Task: estimate the ML-r²SCAN result for the strontium zirconium aluminum germanide Sr₄Zr₄AlGe₂ (C2, #5).
Answer: elastic constant (C13) 26 GPa

Task: estimate the ML-r²SCAN+rVV10 with HSE06 band edges result for a Ge atom occupying an As lattice site in Cd₂SnSiAs₄ (I4̄, #82) (remark: further charges may be stable).
Answer: transition level below conduction band (0/-1) 0.6 eV

Q: What does ML-r²SCAN give for the lanthanum cobalt germanide La₁₁CoGe₂ (C2/m, #12)?
A: The interband ε2 (1 eV) is 48.

Q: What does ML-r²SCAN give for Mg₃Ni intermetallic (P3̄c1, #165)?
A: The states at the Fermi level is 0.48 per eV per atom.

Q: What does ML-r²SCAN give for the strontium gallium aluminum selenide SrGaAlSe₄ (P2₁/m, #11)?
A: The r2SCAN gap without the coupling is 2.3 eV.

Q: What does ML-r²SCAN+rVV10 give for the (112̄0) surface of lithium magnesium bromide LiMgBr₃ (P6₃/mmc, #194)?
A: The estimated gap at face is 4.9 eV.

Q: What does ML-r²SCAN give for the thallium hafnium selenide TlHfSe (I4₁md, #109)?
A: The reflectance (450 nm) is 42 %.

Task: estimate the ML-HSE06 result for Pb₂Sr₈Cr₅Ti₅O₃₀ (P1̄, #2).
Answer: estimated least direct gap 1.8 eV

Q: What does ML-r²SCAN give for Sc2Pt2Ga3Sn (Cm)?
A: The cohesive energy with spin-orbit coupling is 4.6 eV/atom.

Q: What does ML-r²SCAN give for Zr₅Ga₄ intermetallic (P6₃/mcm, #193)?
A: The highest plasma frequency is 3.5 eV.

Task: estimate the ML-r²SCAN+rVV10 result for the calcium lithium bismuth antimonide CaLi₂BiSb (P2₁/m, #11).
Answer: elastic constant (C11) 65 GPa

Task: estimate the ML-r²SCAN+rVV10 shifted to the HSE06 gap result for C₁₀H₁₄O₂ (C2/c, #15).
Answer: direct absorption at 589 nm 0 per μm